Read every value below as a machine-learned estimate of what the stated method would give, not as a calculation or measurement. Some random noise has been added.

For bixbyite Y2O3 containing substitutional Ta on the Y site and the O vacancy as nearest neighbours (remark: all defects neutral), the defect-defect binding energy expected from estimated HSE06 is about 0.1 eV.
This section concerns the vacancy-dopant cluster Se3V in silicon after capturing a single Ti interstitial (remark: all defects neutral), whose interstitial trapping energy in estimated HSE06 is 1.7 eV.
Within estimated HSE06, the pair binding strength (energy by which the neutral pair lies below its separate neutral constituents) for a complex of the Ag interstitial and the Co-on-Ge substitution at nearest-neighbour separation in Ge (Fd-3m) comes to 1.76 eV.
The value we adopt for the estimated HSE06 binding energy of Ba at a site normally held by Ge with a single Al atom replacing Si as its nearest neighbour in SiGe, ordered as zinc blende (the real alloy is random) (remark: all defects neutral) is 0.8 eV.
As for a substitutional N atom at the buried interface of Zn (hcp)-covered Si(110) (remark: an idealized interface), the interfacial segregation energy with estimated r2SCAN comes out at -2.3 eV.
